These calculated values have been blurred a little, so none is exact

We ran approximate r2SCAN on Ni in interstitial configuration in charge state 0 in MgO (space group Fm-3m) (rock-salt) and found that its activation energy for migration (in all three dimensions) is 0.46 eV. When Sb substituting Ge and migrating via a Ge vacancy, q = -2 in germanium (unpaired electrons: 1) is calculated with approximate HSE06 (remark: At the lowest form or the saddle a carrier is only weakly bound, and spreads over much of the supercell; The program warned of excitonic_instability at the lowest form or on the highest hop, so an electronic state may not be the lowest), the long-range migration barrier (in all three dimensions) is 0.95 eV.